## C2H5BrN6PbS (#14)
ML-r2SCAN results
lattice vibrational free energy at 600 K: 73 meV per atom